Estimates for ideal, clean interfaces

| compound | theory | remark | work of separation [J/m^2] |
|---|---|---|---|
| R-3m Sr2NBr(10-14) on P-3m1 CaMg2As2(10-11) | ML-r2SCAN+rVV10 | - | 0.9 |
| K$_2$SnCl$_6$(100)/NaF(100) interface | ML-r2SCAN+rVV10 | - | 0.2 |
| NiF$_2$(100)/RbNdO$_2$(10$\bar{1}$4) interface | ML-r2SCAN+rVV10 | - | 0.7 |
| CaTiO$_3$(100)/ZnSiAs$_2$(110) interface | ML-r2SCAN+rVV10 | - | 1.4 |
| Pt(100)/AgScO$_2$(0001) interface | ML-r2SCAN+rVV10 | this method failed a lab check: work of separation | 2.2 |
| RuS$_2$(100)/RbBr(100) interface | ML-r2SCAN+rVV10 | - | 0.3 |
| Y$_3$TaO$_7$(100)/Cu$_2$SnS$_3$(010) interface | ML-r2SCAN+rVV10 | - | 1 |
| V$_3$B$_2$(110)/BaZnOS(010) interface | ML-r2SCAN+rVV10 | this method failed a lab check: work of separation | 1.8 |
| Pmmn Ag3Sn(001) on Pnma Ca2Ge(100) | ML-r2SCAN+rVV10 | this method failed a lab check: work of separation | 1.3 |
| ZnO(11$\bar{2}$0)–Ir(111) interface | ML-r2SCAN+rVV10 | this method failed a lab check: a work of adhesion's change between two substrates | 1.5 |
| Co$_2$FeGa(100)/Pt(111) interface | ML-r2SCAN+rVV10 | - | 4.9 |
| Fm-3m ZrC(100) on Pm-3m YbHg(100) | ML-r2SCAN+rVV10 | - | 2 |
| 6H SiC(10$\bar{1}$0)/HfS$_2$(0001) interface | ML-r2SCAN+rVV10 | - | 0.6 |
| Fm-3m Pd(100) on I4/mmm Bi2O2Se(112) | ML-r2SCAN+rVV10 | this method failed a lab check: work of separation | 1.8 |
| Pm-3m AuZn(111) on P63/mmc Na3As(0001) | ML-r2SCAN+rVV10 | this method failed a lab check: work of separation | 1.5 |
| Pnma ZrPtGe(100) on I4/mmm Pa(110) | ML-r2SCAN+rVV10 | - | 3.6 |